- IrSc2Si3(20-23) [P6_3/mmc]: ML-r²SCAN adsorption energy of NH3 by r2SCAN -1.24 eV
- Ca3In8Ni5Zr4(011) [Immm]: an ML model of the study of adsorption in HSE06+D4 (starting from r2SCAN+rVV10's structures) adsorption energy of CO by HSE06+D4 -2.25 eV
- AsHfRbSe(101) [P4/nmm]: ML-RPBE adsorption energy of H by RPBE 0.31 eV
- Ni2Pt3Sc2Ta2(100) [I4/mmm]: an ML model of the study of adsorption in HSE06+D4 (starting from r2SCAN's structures) adsorption energy of F by HSE06+D4 -2.55 eV
- InPd5S(001) [P4/mmm]: an ML model of the study of adsorption in HSE06 (starting from r2SCAN's structures) adsorption energy of Cl by HSE06 -0.45 eV
- Cu2MoSe4(101) [P-42m]: ML-BEEF-vdW, on RPBE's structures adsorption energy of Cl by BEEF-vdW -0.15 eV
- FeSiIr2 [I4/mmm], (110) surface: ML-r²SCAN adsorption energy of H by r2SCAN -0.59 eV
- Al9Ba3Ca6Si2Sr4(001) [P2/m]: ML-r²SCAN adsorption energy of CO by r2SCAN -1.32 eV
- As2HfPr(001) [Pmmn]: ML-RPBE adsorption energy of O by RPBE -0.74 eV
- Al4AsBi3(103) [I-42m]: an ML model of the study of adsorption in HSE06 (starting from r2SCAN+rVV10's structures) adsorption energy of O by HSE06 -0.60 eV
- Am2Hf2O7(100) [Fd-3m]: ML-r²SCAN adsorption energy of F by r2SCAN -1.49 eV
- Ho5Pb2Sn2 [Cmce], (110) surface: ML-r²SCAN adsorption energy of O by r2SCAN -3.32 eV
- Hf4TaZn3(010) [Pmmm]: an ML model of the study of adsorption in HSE06 (starting from r2SCAN's structures) adsorption energy of H by HSE06 -1.13 eV
- Fe3Ga2Sc3(11-20) [R3m]: ML-RPBE adsorption energy of N by RPBE -2.02 eV
- Zr2MoNi3 [P63/mmc], (0001) surface: ML-RPBE adsorption energy of C by RPBE 1.44 eV
- CaGe4N5 [I4/m], (001) surface: ML-r²SCAN adsorption energy of CO by r2SCAN -0.85 eV